Surrogate-model predictions

| Compound | Functional | Remark | Work of separation [J/m²] |
|---|---|---|---|
| Fm-3m Co2FeAl(110) on P-6m2 MoC(10-10) | ML-estimated r2SCAN+rVV10 | - | 4.87 |
| film of bcc W(110) on SrCN2(11-20) | ML-estimated r2SCAN+rVV10 | this method failed a lab check: work of separation | 1.02 |
| film of Si2CN4(100) on RbHoO2(10-14) | ML-estimated r2SCAN+rVV10 | - | 1.16 |
| film of Hf(10-10) on V2C(010) | ML-estimated r2SCAN+rVV10 | - | 4.85 |
| film of Sr3BiN(110) on ZnP2(001) | ML-estimated r2SCAN+rVV10 | - | 0.96 |
| film of MgSe(100) on CsPbF3(100) | ML-estimated r2SCAN+rVV10 | - | 0.54 |
| film of CoSi2(110) on InN(10-10) | ML-estimated r2SCAN+rVV10 | this method failed a lab check: work of separation | 2.23 |
| film of ZrTe5(021) on HgCdTe2(100) [zincblende (110)] | ML-estimated r2SCAN+rVV10 | this method failed a lab check: work of separation | 0.2 |
| film of HfSi2(021) on LaZn(110) | ML-estimated r2SCAN+rVV10 | - | 2.63 |
| film of Ni3N(10-11) on Na2O(111) | ML-estimated r2SCAN+rVV10 | this method failed a lab check: work of separation | 1.23 |
| film of HgIn(01-12) on tetragonal GeO2(110) | ML-estimated r2SCAN+rVV10 | this method failed a lab check: work of separation | 0.86 |
| Fm-3m YH2(110) on I4/mcm Co2B(110) | ML-estimated r2SCAN+rVV10 | - | 3.27 |
| film of MoC(11-20) on SiO2(001) [P41212] | ML-estimated r2SCAN+rVV10 | this method failed a lab check: work of separation | 2.1 |
| film of CaCrO4(101) on Mg2NF(001) | ML-estimated r2SCAN+rVV10 | - | 1 |
| film of CaAg(111) on SmRh(100) | ML-estimated r2SCAN+rVV10 | - | 2.47 |
| film of CaSO4(001) on Th2N2Te(101) | ML-estimated r2SCAN+rVV10 | - | 0.56 |
| P63/mmc Tb(10-11) on R-3m Ti5Al2C3(0001) | ML-estimated r2SCAN+rVV10 | - | 2.81 |
| film of Nb5Te4(110) on AlN(11-20) | ML-estimated r2SCAN+rVV10 | this method failed a lab check: work of separation | 0.88 |
| Fm-3m Pd(100) on P63/mmc Ti3Al(10-10) | ML-estimated r2SCAN+rVV10 | - | 5.4 |
| I4/mmm Sr4As2O(101) on R-3c GaF3(0001) | ML-estimated r2SCAN+rVV10 | - | 2.33 |
| film of NiSi3P4(101) on BiO2(100) | ML-estimated r2SCAN+rVV10 | - | 2.69 |
| film of TaIr3(100) on BiOI(001) | ML-estimated r2SCAN+rVV10 | this method failed a lab check: work of separation | 1.09 |
| Fd-3m MgCu2(100) on P41212 Ti5Si4(001) | ML-estimated r2SCAN+rVV10 | - | 3.38 |
| film of Na(110) on RuIn3(101) | ML-estimated r2SCAN+rVV10 | this method failed a lab check: work of separation | 1.33 |